Task: estimate the ML-r2SCAN result for hexagonal Sc₃NiPd₂Sn₃ in No. 189.
Answer: reflectivity at the dip wavelength 45.8 %

Task: estimate the ML-r2SCAN result for hexagonal LiNb₂Zn₂FeNi₂ in No. 187.
Answer: reflectivity at the dip wavelength 54.2 %

Task: estimate the ML-r²SCAN+U result for tetragonal CuMg₆MnO₈ in No. 123.
Answer: reflectivity at the dip wavelength 3.9 %

Q: What does ML-r2SCAN give for orthorhombic Ba₂Al₃Ge in No. 69?
A: The reflectivity at the dip wavelength is 38.4 %.

Task: estimate the ML-r²SCAN+rVV10 result for Gd8MgGa3Sn4 in P3m1.
Answer: reflectivity at the dip wavelength 44.5 %

Task: estimate the ML-r2SCAN result for monoclinic Y₂MgCo₂ in No. 15.
Answer: reflectivity at the dip wavelength 52.8 %

Task: estimate the ML-r2SCAN result for AgPdSi in P-4m2.
Answer: reflectivity at the dip wavelength 41.5 %

Q: What does ML-r2SCAN give for hexagonal Y₆AgBi₂ in No. 189?
A: The reflectivity at the dip wavelength is 35.7 %.

Task: estimate the ML-r2SCAN result for orthorhombic YZrRh in No. 62.
Answer: reflectivity at the dip wavelength 42.9 %

Task: estimate the ML-r2SCAN result for monoclinic La₅V₂FeSn₄Sb in No. 8.
Answer: reflectivity at the dip wavelength 42.6 %

Task: estimate the ML-r2SCAN result for rhombohedral Ca₂ScZn₄In₃ in No. 146.
Answer: reflectivity at the dip wavelength 52.9 %

Task: estimate the ML-r2SCAN result for La2Hf5Ni12 in R-3m.
Answer: reflectivity at the dip wavelength 51.8 %